Estimates for ideal, clean interfaces

## Ti(0001) on LaOBr(001) (matlockite structure)
estimated r2SCAN+rVV10 results
remark: this method failed a lab check: a work of adhesion's change between two substrates
work of separation: 0.76 J/m²

## orthorhombic Au2O3(010)/rhombohedral LaAlO3(10-14) stack
estimated r2SCAN+rVV10 results
work of separation: 2.56 J/m²

## Pm-3m Ti3InN(100) on Pm-3m VTc(110)
estimated r2SCAN+rVV10 results
work of separation: 4.13 J/m²

## cubic YMg(110)/hexagonal Ru(10-11) stack
estimated r2SCAN+rVV10 results
work of separation: 3.91 J/m²

## La2O3(0001)/Sc(0001) interface
estimated r2SCAN+rVV10 results
remark: this method failed a lab check: a work of adhesion's change between two substrates
work of separation: 1.8 J/m²

## cubic CoAl(111)/hexagonal Nb3S4(10-10) stack
estimated r2SCAN+rVV10 results
work of separation: 2.65 J/m²

## hexagonal TaS2(0001)/AlB2-type ThNi2(10-10) stack
estimated r2SCAN+rVV10 results
work of separation: 2.64 J/m²

## monoclinic AlGa3N4(010) [wurtzite (11-20)]/monoclinic YTaO4(001) stack
estimated r2SCAN+rVV10 results
work of separation: 2.55 J/m²

## orthorhombic CoGe2(110)/4H SiC(0001)A stack
estimated r2SCAN+rVV10 results
remark: this method failed a lab check: work of separation
work of separation: 3.94 J/m²

## NiGe(011)/Na(110) interface
estimated r2SCAN+rVV10 results
remark: this method has passed no lab check, and failed one on pairs that react
work of separation: 1.47 J/m²

## Fm-3m Cu(100) on Pnnm PtGe2(110)
estimated r2SCAN+rVV10 results
work of separation: 2.23 J/m²

## Pnma Ir2Si(001) on Cmcm Pd3Te2(110)
estimated r2SCAN+rVV10 results
work of separation: 2.4 J/m²